Surrogate-model predictions

P42/mnm GeO2(100) on Pnnm CaCl2(010) by ML-estimated r2SCAN+rVV10 => interfacial work of separation 0.36 J m⁻²
PtSn2(111) (Fm-3m)/YP(100) (Fm-3m) interface by ML-estimated r2SCAN+rVV10 => interfacial work of separation 0.97 J m⁻²
Pa(101) (I4/mmm)/Ge(111) (Fd-3m) interface by ML-estimated r2SCAN+rVV10 (remark: this method failed a lab check: work of separation) => interfacial work of separation 2.59 J m⁻²
Hf3Al3C5(0001) (P6_3/mmc)/Cr2AlC(10-10) (P6_3/mmc) interface by ML-estimated r2SCAN+rVV10 => interfacial work of separation 2.08 J m⁻²
GaAs(110) (F-43m)/Rb2PtCl6(110) (Fm-3m) interface by ML-estimated r2SCAN+rVV10 => interfacial work of separation 0.32 J m⁻²
Ba3SnO(111) (Pm-3m)/Bi(0001) (R-3m) interface by ML-estimated r2SCAN+rVV10 => interfacial work of separation 1.04 J m⁻²
NiAl(110) on a Ca-terminated orthorhombic perovskite-structured CaTiO3(010) substrate by ML-estimated r2SCAN+rVV10 (remark: this method failed a lab check: a work of adhesion's change between two substrates) => interfacial work of separation 0.98 J m⁻²
R-3c NdAlO3(10-14) on F-43m SiGe(110) by ML-estimated r2SCAN+rVV10 => interfacial work of separation 1.61 J m⁻²
TiAl3(112) (I4/mmm)/Si(110) (Fd-3m) interface by ML-estimated r2SCAN+rVV10 (remark: this method failed a lab check: work of separation) => interfacial work of separation 2.63 J m⁻²
ZnS(110) (F-43m)/Sr2B2O5(101) (P2_1/c) interface by ML-estimated r2SCAN+rVV10 => interfacial work of separation 0.68 J m⁻²
GaAs(111)B (F-43m)/SnTe(111) (Fm-3m) interface by ML-estimated r2SCAN+rVV10 => interfacial work of separation 0.84 J m⁻²
Pm-3n Mo3Si(100) on P-3m1 PtTe2(0001) by ML-estimated r2SCAN+rVV10 => interfacial work of separation 2.29 J m⁻²
F-43m CdSe(110) on Fm-3m HfO2(110) by ML-estimated r2SCAN+rVV10 => interfacial work of separation 0.75 J m⁻²
In(101) on a scheelite-structured SrMoO4(001) substrate by ML-estimated r2SCAN+rVV10 (remark: this method failed a lab check: a work of adhesion's change between two substrates) => interfacial work of separation 0.41 J m⁻²
Cu3NbS4(110) (P-43m)/LaScO3(100) (Pnma) interface by ML-estimated r2SCAN+rVV10 => interfacial work of separation 0.9 J m⁻²
Mg(0001) (P6_3/mmc)/Pt3Ge(211) (I4/mcm) interface by ML-estimated r2SCAN+rVV10 => interfacial work of separation 3.25 J m⁻²
Pm-3m CoAl(110) on Fm-3m RbF(100) by ML-estimated r2SCAN+rVV10 (remark: this method failed a lab check: work of separation) => interfacial work of separation 0.42 J m⁻²
Ru2B3(10-10) (P6_3/mmc)/SrO(100) (Fm-3m) interface by ML-estimated r2SCAN+rVV10 (remark: this method failed a lab check: work of separation) => interfacial work of separation 1.19 J m⁻²
Cd(0001) on an antifluorite-structured Li2O(110) substrate by ML-estimated r2SCAN+rVV10 (remark: this method failed a lab check: a work of adhesion's change between two substrates) => interfacial work of separation 0.74 J m⁻²
TiN(001) on O-ended PdCoO2(0001) (delafossite structure) by ML-estimated r2SCAN+rVV10 (remark: this method has passed no lab check, and failed one on pairs that react) => interfacial work of separation 3.63 J m⁻²
Ir2P(100) (Fm-3m)/Sc3InN(100) (Pm-3m) interface by ML-estimated r2SCAN+rVV10 => interfacial work of separation 4.73 J m⁻²
Pm-3m SmRh(100) on F-43m ZnTe(110) by ML-estimated r2SCAN+rVV10 (remark: this method failed a lab check: work of separation) => interfacial work of separation 1.93 J m⁻²
Cr2AlC(0001) (P6_3/mmc)/TeO3(0001) (R-3c) interface by ML-estimated r2SCAN+rVV10 (remark: this method failed a lab check: work of separation) => interfacial work of separation 6.62 J m⁻²
Rh(001) on a scheelite-structured LiYF4(112) substrate by ML-estimated r2SCAN+rVV10 (remark: this method failed a lab check: a work of adhesion's change between two substrates) => interfacial work of separation 0.62 J m⁻²
KI(100) (Fm-3m)/Li2S(111) (Fm-3m) interface by ML-estimated r2SCAN+rVV10 => interfacial work of separation 0.22 J m⁻²
Os(0001) on a scheelite-structured BaWO4(101) substrate by ML-estimated r2SCAN+rVV10 (remark: this method failed a lab check: a work of adhesion's change between two substrates) => interfacial work of separation 0.64 J m⁻²
MgBe2N2(0001) (P-3m1)/YOF(0001) (R-3m) interface by ML-estimated r2SCAN+rVV10 => interfacial work of separation 0.45 J m⁻²
NbB(010) (Cmcm)/Au(110) (Fm-3m) interface by ML-estimated r2SCAN+rVV10 => interfacial work of separation 3.92 J m⁻²
Fm-3m TaC(100) on P63mc PbI2(0001) [4H polytype] by ML-estimated r2SCAN+rVV10 (remark: this method failed a lab check: work of separation) => interfacial work of separation 0.44 J m⁻²
Co2MnSn(110) (Fm-3m)/Au(110) (Fm-3m) interface by ML-estimated r2SCAN+rVV10 => interfacial work of separation 2.79 J m⁻²
CoAsS(010) (Pca2_1)/Ca3Ti2O7(100) (Cmc2_1) interface by ML-estimated r2SCAN+rVV10 => interfacial work of separation 0.74 J m⁻²
Cu(111) on HfSi(111) (FeB structure) by ML-estimated r2SCAN+rVV10 (remark: this method has passed no lab check, and failed one on pairs that react) => interfacial work of separation 2.94 J m⁻²